Estimated by a model fitted to DFT

{"formula": "cubic SiC2N4(110) with a L12 TmIn3(110) overlayer", "xc": "surrogate r2SCAN+rVV10", "remark": "this method failed a lab check: work of separation", "W_sep [J/m2]": 1.27}
{"formula": "rhombohedral MgPSe3(0001) with a cubic PbTe(100) overlayer", "xc": "surrogate r2SCAN+rVV10", "W_sep [J/m2]": 0.28}
{"formula": "P42/mnm RuO2(101) on R-3m Bi4Se3(0001)", "xc": "surrogate r2SCAN+rVV10", "W_sep [J/m2]": 0.57}
{"formula": "I41md NbP(101) on P63/mmc WSe2(0001)", "xc": "surrogate r2SCAN+rVV10", "remark": "this method failed a lab check: work of separation", "W_sep [J/m2]": 0.46}